Approximate values from a learned model for materials that may not exist (not simulated directly):

crystal & space group & system & theory & remark & result \\
\hline
RbLi2(OH)3 & P2_1/m, no. 11 & - & ML-r2SCAN+rVV10 & - & electron density of states mass 0.52 m_e \\
Si3SnSbTe3Se & P2_1, no. 4 & - & ML-r2SCAN+rVV10 shifted to the HSE06 gap & - & onset of direct absorption at 1 per μm 1.48 eV \\
La4AuGeC & Cmcm, no. 63 & - & ML-r2SCAN & - & reflectance (450 nm) 42.5 % \\
NdZnSn2Pt & I4/mmm, no. 139 & - & ML-r2SCAN & - & plasmonic quality −ε1/ε2 at 633 nm 0.07 \\
Cs2Mg2BiSb & P4mm & - & ML-r2SCAN+SOC & - & r2SCAN gap with the coupling 0.78 eV \\
Y2Ag3Sb3 & R3c & - & ML-r2SCAN+rVV10 & - & sunlight absorbed by an opaque piece 51.4 % \\
Sr6In2Ga & Fmmm, no. 69 & - & ML-r2SCAN & - & interband ε2 (0.75 eV) 33.4 \\
CuPt2S4 & P2/m, no. 10 & S on the Cu site (S_Cu), Δμ at the growth limit of lowest defect ΔH_f & ML-r2SCAN with HSE06 band edges & further charges may be stable & formation energy with Fermi level at valence band top (charge +2) 1.46 eV \\